Within ML-DFT-r2SCAN, Ta2NbN5 (Cmcm) (for T = 300 K) is found to have an isotopically pure κph of 13 W/(m K). Within ML-r²SCAN+rVV10, germanium-antimony-tellurium glass (35 at.% Ge, 27 at.% Sb and 38 at.% Te) (remark: a learned potential made the glass) is found to have a mass per unit volume of 5.7 g/cm3. A dilute Ga dopant in Zr (P6/mmm) was studied in ML-DFT-r2SCAN, where its E_sol relative to the pure solute element equals -0.8 eV. Hf9Ta7N24 (R3) was studied in ML-DFT-r2SCAN, where its Drude plasma frequency equals 1.2 eV. Within ML-DFT-r2SCAN, the CoTl–alumina interface (remark: a learned potential made the glass; this method failed a lab check) is found to have an effective work function of 3.9 eV. Within ML-DFT-r2SCAN, Si27.8Sr6.8Ti1.1O64.4 glass (remark: a learned potential made the glass) is found to have an energy of formation (E_form) of -3.0 eV atom⁻¹. LiNbIrIn (F-43m) was studied in ML-DFT-r2SCAN, where its ion-clamped dielectric constant equals 23. Within ML-DFT-r2SCAN, the (021) surface of Ba4Ra2Sc2Ga4O15 (P-1) is found to have a surface formation energy of 1.0 J/m2. Within ML-r²SCAN+rVV10 with HSE06 band edges, Bi_Te in CdZn4Te4Se (Imm2) (remark: further charges may be stable) is found to have a transition level ε(0/1−) measured from the VBM of 0.5 eV. Within ML-DFT-r2SCAN, Cs4MgBi2 (R-3m) is found to have a shear modulus μ of 3.9 GPa. Within ML-r²SCAN+U, a (101)-oriented AgCd3Fe2O4(GeO3)2 surface (P21/c) is found to have a surface formation energy of 0.9 J/m2. Pd3Se2 (P-4m2) was studied in ML-r²SCAN+rVV10, where its Drude plasma frequency equals 3.4 eV. Within ML-DFT-HSE06, Mg6MnS7 (R-3) (remark: without LO-TO splitting) is found to have an ω_max(Γ) of 359 1/cm. Within an ML model of a learned potential, Si24.8Mg16Ti1.3O37.7N20.3 glass is found to have a density (d) of 2.8 g/cm3. Within ML-DFT-r2SCAN, amorphous Fe63B17Ta20 (remark: a learned potential made the glass; the modulus is about 15% above a fully relaxed glass's) is found to have a Young's modulus E of 172 GPa. AgZn2GaS4 (Pmn21) was studied in ML-DFT-r2SCAN, where its shear modulus μ equals 28 GPa.